ML-r2SCAN meta-GGA gives P in Mo at 500 K a GB segregation free energy of -1.8 eV.
ML-r2SCAN meta-GGA predicts that Ca solute in Cu at 450 K has a GB segregation free energy of -1.4 eV.
ML-r2SCAN meta-GGA gives Zr in Ag at 900 K a GB segregation free energy of -0.1 eV.
ML-r2SCAN meta-GGA gives Tl in Ta at 800 K a GB segregation free energy of -0.5 eV.
ML-r2SCAN meta-GGA gives Y solute in Al at 800 K a GB segregation free energy of -0.9 eV.
ML-r2SCAN meta-GGA predicts that B solute in Rh at 450 K has a GB segregation free energy of -1.2 eV.
ML-r2SCAN meta-GGA predicts that H in Ta at 600 K has a GB segregation free energy of -0.6 eV.
ML-r2SCAN meta-GGA gives Na solute in Ta at 600 K a GB segregation free energy of -1.0 eV.